Estimated by a model fitted to DFT

Within ML-r2SCAN, Zrᵢ diffusion in scandium oxide Sc₂O₃ in Ia3̄, no. 206 (bixbyite, neutral) is found to have a migration barrier of 1.91 eV.